# Predictions of a model fitted to DFT for known or invented materials (not calculations)

ML-r2SCAN+rVV10 run on amorphous As48Nb30Si22 (remark: a learned potential made the glass) finished: formation energy = -0.28 eV/atom
ML-r2SCAN+rVV10 run on amorphous ZnO-GeO2-In2O3-Ga2O3 (29.1 mol% GeO2, 13.3 mol% In2O3 and 13.3 mol% Ga2O3, balance ZnO) (remark: a learned potential made the glass) finished: formation energy = -1.76 eV/atom
ML-r2SCAN+rVV10 run on amorphous Te63Ge19Mg18 (remark: a learned potential made the glass) finished: formation energy = -0.20 eV/atom
ML-r2SCAN+rVV10 run on amorphous SiO2-TiO2-La2O3-SrO (28.9 mol% TiO2, 7 mol% La2O3 and 6.4 mol% SrO, balance SiO2) (remark: a learned potential made the glass) finished: formation energy = -3.20 eV/atom
ML-r2SCAN+rVV10 run on amorphous Se85Sb12S3 (remark: a learned potential made the glass) finished: formation energy = 0.04 eV/atom
ML-r2SCAN+rVV10 run on amorphous Y2O3-Nb2O5-HfO2 (35.1 mol% Nb2O5 and 19.8 mol% HfO2, balance Y2O3) (remark: a learned potential made the glass) finished: formation energy = -3.48 eV/atom
ML-r2SCAN+rVV10 run on amorphous Ta76Te21Ge3 oxide (remark: a learned potential made the glass) finished: formation energy = -2.63 eV/atom
ML-r2SCAN run on amorphous Cu57Ti24B19 (remark: a learned potential made the glass) finished: formation energy = -0.09 eV/atom